A fitted model's guesses for possibly hypothetical materials (not first-principles results):

With ML-r2SCAN+rVV10 with HSE06 band edges, we obtain for R-3m CaCN2(01-12) on Fd-3m Lu2Ti2O7(100) an Ev(CaCN2) - Ev(Lu2Ti2O7) of 1.42 eV. With ML-r²SCAN, we obtain for the (10-14) facet of MgAlZn7AgRh4 (R3m) a vacuum work function of 4.23 eV. Calculations on a film of TiSb on SiGe (110) with ML-r2SCAN with HSE06 band edges (remark: this method failed a lab check) yield an n-type SBH of 0.54 eV. Calculations on V2AlC on 3C-SiC(001) with ML-r2SCAN with HSE06 band edges (remark: this method failed a lab check) yield an n-type SBH of 0.30 eV. Calculations on PtZn5 (Cmmm) with ML-r²SCAN yield an estimated band gap Eg of 0.00 eV. Calculations on the K0.5Na0.5TaO3/Ba0.5Ca0.5Zr0.25Hf0.75O3 interface grown on PrYO3(001) with an ML model of a dielectric-dependent hybrid + SOC (remark: this method failed a lab check) yield an Ev(K0.5Na0.5TaO3) - Ev(Ba0.5Ca0.5Zr0.25Hf0.75O3) of 0.49 eV. With ML-r²SCAN, we obtain for Ce2TaS6 (P21/c) an estimated band gap Eg of 0.00 eV. Calculations on the (10-14) facet of Al2Ga12Cu7Au2 (R-3m) with ML-r²SCAN yield a vacuum work function of 4.41 eV. With ML-r2SCAN+rVV10, we obtain for a neutral missing sulfur atom in MgCrIrS4 (Imma) (S-rich limit) a defect formation enthalpy ΔHf of 3.20 eV. With ML-r²SCAN, we obtain for Rb2C6F3 (P-3m1) a heat of formation of -1.24 eV per atom. Calculations on Nb6MnAl (Pm-3) with ML-r²SCAN yield an ωp of 2.93 eV. Calculations on AlGeSbTeSe3 (Cmc21) with ML-optB88-vdW yield an estimated band gap Eg of 0.82 eV.